At the ML-r2SCAN level, a neutral vacancy on the N sublattice in As₃Ga₂La₄N₃ (C2/c) (μ_N at the N-rich limit) shows a formation energy of 2.6 eV.

At the ML-r2SCAN level, a neutral vacancy on the Cd sublattice in cadmium iridium oxide (Cd₅Ir₃O₁₂) (P-62m) (μ_Cd at the Cd-rich limit) shows a formation energy of 3.0 eV.

At the ML-r2SCAN level, a neutral Se vacancy in Ba2Cu2HfSe5 (C2/m) (Se-rich) shows a formation energy of 2.9 eV.

At the ML-r2SCAN+rVV10 level, a neutral vacancy on the Pt sublattice in iridium platinum bismuth antimonide (Ir₂PtBi₂Sb) (P6₃/mmc) (μ_Pt at the Pt-rich limit) shows a formation energy of 0.5 eV.

According to ML-r2SCAN, a neutral Te vacancy in NiSiTe (P213) (Te-rich) has a formation energy of 2.5 eV.

According to ML-r2SCAN, a neutral vacancy on the Cu sublattice in intermetallic CuIr (P4/mmm) (μ_Cu at the Cu-rich limit) has a formation energy of 1.3 eV.

At the ML-r2SCAN+U level, a neutral Al vacancy in GdAlO3 (R-3c) (Al-rich) shows a formation energy of 13.1 eV.

According to ML-r2SCAN, a neutral vacancy on the Ca sublattice in intermetallic CaPd₂In₁₀ (Fmmm) (μ_Ca at the Ca-rich limit) has a formation energy of 2.0 eV.

According to ML-r2SCAN, a neutral vacancy on the Co sublattice in intermetallic Co₃Ni (Pm-3m) (μ_Co at the Co-rich limit) has a formation energy of 1.8 eV.

According to ML-r2SCAN, a neutral Ba vacancy in Ba7Ag7Au2 (P-3m1) (Ba-rich) has a formation energy of 1.5 eV.

At the ML-r2SCAN level, a neutral vacancy on the Cu sublattice in intermetallic Sr₆PdCu (R-3) (μ_Cu at the Cu-rich limit) shows a formation energy of 0.2 eV.

According to ML-r2SCAN, a neutral vacancy on the Mg sublattice in silver magnesium gallium sulfide (AgMg₂GaS₄) (I-42m) (μ_Mg at the Mg-rich limit) has a formation energy of 5.9 eV.

At the ML-r2SCAN+rVV10 level, a neutral vacancy on the Nd sublattice in neodymium terbium thulium telluride (Nd₄TbTm₃Te₈) (R-3m) (μ_Nd at the Nd-rich limit) shows a formation energy of 0.6 eV.

According to ML-r2SCAN, a neutral vacancy on the Hf sublattice in intermetallic Hf₂Ni₉Sn (P-3m1) (μ_Hf at the Hf-rich limit) has a formation energy of 4.1 eV.

At the ML-r2SCAN level, a neutral vacancy on the Co sublattice in intermetallic CoNi₇La₈ (P-1) (μ_Co at the Co-rich limit) shows a formation energy of 0.3 eV.

At the ML-r2SCAN level, a neutral vacancy on the O sublattice in yttrium indium oxide (Y₃InO₆) (R-3) (μ_O at the O-rich limit) shows a formation energy of 5.4 eV.

At the ML-r2SCAN level, a neutral vacancy on the Fe sublattice in intermetallic FeRh₂NiPt₂ (Cmmm) (μ_Fe at the Fe-rich limit) shows a formation energy of 2.1 eV.

At the ML-r2SCAN level, a neutral vacancy on the Si sublattice in NSi₃Zn (P-42₁m) (μ_Si at the Si-rich limit) shows a formation energy of 0.6 eV.

At the ML-r2SCAN+rVV10 level, a neutral vacancy on the Se sublattice in ordered TbMg₀.₅Cd₁.₅AsSe₂ (Pm) (μ_Se at the Se-rich limit) shows a formation energy of 3.7 eV.

According to ML-r2SCAN, a neutral vacancy on the Ir sublattice in intermetallic MgTaCoIr (P6₃/m) (μ_Ir at the Ir-rich limit) has a formation energy of 3.3 eV.

According to ML-r2SCAN+rVV10, a neutral vacancy on the Te sublattice in rubidium potassium bismuth telluride (RbK₂BiTe₃) (P2₁3) (μ_Te at the Te-rich limit) has a formation energy of 2.0 eV.

According to ML-r2SCAN+U, a neutral vacancy on the O sublattice in AcMnO₆TiZn (Pma2) (μ_O at the O-rich limit) has a formation energy of 3.6 eV.

At the ML-r2SCAN level, a neutral Hf vacancy in Ca3Hf21N4 (P4/mmm) (Hf-rich) shows a formation energy of 2.3 eV.

According to ML-r2SCAN, a neutral vacancy on the P sublattice in P₄SiSr₃ (Pnma) (μ_P at the P-rich limit) has a formation energy of 2.2 eV.

At the ML-r2SCAN level, a neutral vacancy on the Ni sublattice in intermetallic Ag₃Ni₃Pt₂ (Pmmm) (μ_Ni at the Ni-rich limit) shows a formation energy of 0.7 eV.

At the ML-r2SCAN+U level, a neutral vacancy on the O sublattice in thallium indium oxide (Tl₇InO₁₂) (R-3) (μ_O at the O-rich limit) shows a formation energy of 1.1 eV.

According to ML-r2SCAN+rVV10, a neutral vacancy on the Se sublattice in MgSe₅Si₂ (P2₁) (μ_Se at the Se-rich limit) has a formation energy of 1.9 eV.

According to ML-r2SCAN, a neutral vacancy on the Nb sublattice in In₃Nb₂Ni₇Pb₄Zr₅ (P1) (μ_Nb at the Nb-rich limit) has a formation energy of 2.1 eV.

At the ML-r2SCAN level, a neutral vacancy on the Ag sublattice in intermetallic Y₆Pd₂Ag (Immm) (μ_Ag at the Ag-rich limit) shows a formation energy of 1.4 eV.

According to ML-r2SCAN, a neutral vacancy on the O sublattice in As₂O₈Sr₃ (R-3m) (μ_O at the O-rich limit) has a formation energy of 2.8 eV.

According to ML-HSE06, a neutral O vacancy in CsHgAsO4 (P-1) (O-rich) has a formation energy of 1.8 eV.

According to ML-r2SCAN, a neutral vacancy on the O sublattice in ordered Ba₂.₅Sr₀.₅CeO₅ (Cmce) (μ_O at the O-rich limit) has a formation energy of 5.5 eV.